{"compound": "Pt3 Si4", "space_group": "Ia-3", "method": "ML-r2SCAN, from the Fermi surface", "average plasma frequency [eV]": 4.08}
{"compound": "(001) Cu1 Nb1 Pd4 surface", "space_group": "C2/m", "method": "ML-r²SCAN", "WF [eV]": 4.73}
{"compound": "La2 Mg1 O4", "space_group": "Pnma", "system": "O_{i} diffusion, ion charge: -2, path: the easiest", "method": "ML-HSE06 on a learned potential's paths", "activation barrier for hopping [eV]": 0.95}
{"compound": "amorphous B0.6Y0.4O0.91N0.39 on GaN", "method": "ML-r2SCAN with hybrid band edges", "remark": "a learned potential made the glass; this method failed a lab check", "CBO (insulator relative to the semiconductor) [eV]": 2.47}
{"compound": "Ca3 Er1 O6 Rh1", "space_group": "R-3c", "method": "ML-r²SCAN", "modulus of rigidity (G) [GPa]": 61}
{"compound": "Bi1 Ga1 O5 Sn1", "space_group": "C2/c", "method": "ML-r2SCAN+U", "ΔEf [eV atom⁻¹]": -1.77}
{"compound": "Tc in Pt at 750 K", "method": "ML-r²SCAN", "GB segregation free energy [eV]": 0.02}
{"compound": "a-Sc0.6Al0.4O1.5 deposited on InGaAs2", "method": "ML-r2SCAN with hybrid band edges", "remark": "a learned potential made the glass; this method failed a lab check", "CBO (insulator relative to the semiconductor) [eV]": 3.02}
{"compound": "glassy Zr59Ni6P35", "method": "ML-r²SCAN", "remark": "a learned potential made the glass; the modulus is about 15% above a fully relaxed glass's", "tensile modulus [GPa]": 136}
{"compound": "Ra3Sr7Si2Mo4O26", "space_group": "P-42m", "method": "ML-r²SCAN", "optical permittivity ε_opt": 3.62}
{"compound": "(10-1) Al2 La2 Zn1 surface", "space_group": "C2/m", "method": "ML-r²SCAN", "WF [eV]": 2.91}
{"compound": "(111) Ni4 Rh1 Ta1 surface", "space_group": "F-43m", "method": "ML-r²SCAN", "specific surface energy [J/m2]": 2.54}
{"compound": "amorphous SiO2/HfO2 with an oxide layer of Hg, at 3.6×10¹⁴ cations/cm²", "method": "ML-r²SCAN", "remark": "a learned potential made the glass; this method failed a lab check; the HfO2 is largely crystalline", "ΔVth [V]": -0.661}
{"compound": "Os–F-terminated diamond(100) interface", "method": "ML-r²SCAN", "interface energy E_int [J/m2]": -0.46}
{"compound": "(001) Mo2 Na2 O10 W1 surface", "space_group": "C2/m", "system": "from the bulk band edges", "method": "ML-r²SCAN", "ionization energy [eV]": 7.82}
{"compound": "As2 Mg1", "space_group": "P21/c", "method": "ML-r2SCAN+rVV10", "B0 [GPa]": 46.8}
{"compound": "amorphous Sn72In22W6 oxide", "method": "ML-r2SCAN+rVV10", "remark": "a learned potential made the glass", "tensile modulus [GPa]": 119}
{"compound": "Sn–AlSb(110) interface", "method": "ML-r²SCAN", "interface energy E_int [J/m2]": 0.39}
{"compound": "MnBi on amorphous ZrO2", "method": "ML-r²SCAN", "remark": "a learned potential made the glass; this method failed a lab check", "Φm,eff [eV]": 4.30}
{"compound": "Ba1 H2", "space_group": "Pnma", "system": "calculated at 300 K", "method": "ML-r²SCAN", "lattice thermal conductivity κl in the absence of isotopic disorder [W m-1 K-1]": 5.7}
{"compound": "AuZn(100) grown on 4H SiC(11-20)", "method": "ML-r2SCAN+rVV10", "remark": "this method failed a lab check", "work of separation per unit area [J/m2]": 2.47}
{"compound": "Nb(100) contact to CuBSe2(103)", "method": "ML-r2SCAN+rVV10 with HSE06 band edges", "remark": "this method failed a lab check", "barrier height ΦBn [eV]": 1.46}
{"compound": "As3 O5 Se10 V3", "space_group": "P4/n", "system": "O vacancy, under the most favorable growth conditions for the defect", "method": "ML-r2SCAN+rVV10 with HSE06 band edges", "remark": "further charges may be stable", "formation energy for EF in the middle of the band gap [eV]": 1.29}
{"compound": "LaCu2(10-11) grown on Ca2ZnN2(001)", "method": "ML-r2SCAN+rVV10", "remark": "this method failed a lab check", "work of separation per unit area [J/m2]": 1.31}
{"compound": "Hf0.88Lu0.12O0.415N1.017 glass", "method": "ML-r2SCAN+rVV10", "remark": "a learned potential made the glass", "density [g/cm3]": 10.23}
{"compound": "Ca1 In2 Ir1", "space_group": "Cmcm", "system": "In–Ir antisite pair, charge: 0", "method": "ML-r²SCAN", "swap energy ΔE_swap for two nearby atoms [eV]": 1.67}
{"compound": "amorphous In34Ge33Ga9S24", "method": "ML-r2SCAN+rVV10", "remark": "a learned potential made the glass", "tensile modulus [GPa]": 57}
{"compound": "As1 Be2 N3", "space_group": "Cmc21", "system": "N–As antisite pair, charge: 0", "method": "ML-r²SCAN", "swap energy ΔE_swap for two nearby atoms [eV]": 7.74}
{"compound": "Cu3 Ga4 Ir1 Sr2", "space_group": "P-4m2", "method": "ML-r²SCAN", "modulus of rigidity (G) [GPa]": 32.4}
{"compound": "K4Na6Ti18AlO41", "space_group": "Cm", "method": "ML-r²SCAN", "B0 [GPa]": 96}
{"compound": "C11H7ClSr4O", "space_group": "P-1", "method": "ML-r2SCAN+rVV10", "ΔEf [eV atom⁻¹]": -0.61}
{"compound": "Ag4 Au9 Ge3 Ti5", "space_group": "Cmce", "method": "ML-r²SCAN", "free-carrier plasma frequency [eV]": 2.54}